Approximate values: calculated results with some random noise added.

The segregation energy per defect obtained with approximate r2SCAN (Ansatz, on a learned potential's structure, mesh ang: 32) for a Σ17(530) grain boundary in Mo with vacancies at both the loose site and the tight site is -2.26 eV.
Applied to a germanium dopant on a zirconium site paired with a scandium dopant on a zirconium site in monoclinic zirconia, approximate HSE06 gives the Eb (neutral defects, positive = bound) as 0.3 eV.
Note on interstitial palladium (Pd_i) diffusion in rhombohedral yttrium oxyfluoride (+2 charge state) (remark: In r2SCAN the search met a form with two or more host atoms on other elements' sites, 2.6 eV under the path's top; The r2SCAN search in 96 sites also met a path whose top is at only about 2.2 eV): migration barrier in the (0 0 1) plane with approximate HSE06 is 2.46 eV.
Result for the Σ5(210) GB of Ir with the loose-site Ir atom replaced by S, approximate r2SCAN (VASP, on a learned potential's structure, coarse mesh, spin orbit: True) level, segregation energy per defect: -2.3 eV.
For substitutional S on Ge or Si sites at the Si0.75Ge0.25/Si(110) interface (2D concentration of 1.19×10¹⁴ atoms per cm²) (remark: the alloy is an ordered stand-in), the E_seg (from bulk Si) expected from approximate r2SCAN is -0.1 eV.
Based on approximate r2SCAN, the Eb (Be_Al^- + O_As^+ → (Be_Al-O_As)^0, positive = bound) for Be on Al's site next to O on As's site in zinc-blende AlAs (F-43m) is estimated at 1.43 eV.
With approximate r2SCAN, the (+/-) charge transition level above the VBM for Zr on Si's site next to interstitial H in α-quartz SiO2 (P3221) is 4.17 eV.
